# Properties predicted by machine learning (not simulated directly)

* Hg3SiTe2F6 (C2/m): ML-r2SCAN and r2SCAN+rVV10 static dielectric constant 14.6
* Bi (R-3m), dilute-limit Ca incorporation: ML-r2SCAN+rVV10 heat of solution from its element -0.98 eV
* hexagonal ZrB2(10-11)/cubic NaCl(100): ML-r2SCAN+rVV10 with HSE06 band edges (remark: this method failed a lab check) electron barrier 2.20 eV
* HfNbONS2 (R3m): ML-HSE06 predicted band gap 1.76 eV
* InBi16Mg7O48 (Fmmm), (131) surface: ML-PBEsol surface energy 1.04 J/m2
* Ba2ZnO3 (C2/c), Al substituting for Zn, Δμ at the growth limit of lowest defect ΔHf: ML-r2SCAN with HSE06 band edges (remark: further charges may be stable) formation energy with Fermi level in mid gap -0.49 eV
* K4Bi2O (I4mm): ML-r2SCAN and r2SCAN+rVV10 static dielectric constant 11.5
* amorphous As0.5Si0.5O1.64N0.41/GaN interface: ML-r2SCAN with hybrid band edges (remark: a learned potential made the glass; this method failed a lab check) electron barrier 2.52 eV
* Ru3Fe2Ge3 (P6_3/mcm), (11-20) face: ML-r2SCAN work function 4.71 eV
* amorphous (SiO2)0.682(Al2O3)0.136(ZrO2)0.114(MgO)0.068: ML-r2SCAN+rVV10 (remark: a learned potential made the glass) formation energy -3.07 eV/atom
* amorphous Ga17Te8Se75: ML-r2SCAN with HSE06's shift (remark: a learned potential made the glass; this method failed a lab check) predicted Tauc gap 1.17 eV
* K4LiPu3O12 (Im-3m), (211) face, from the bulk band edges: ML-r2SCAN ionization potential 5.07 eV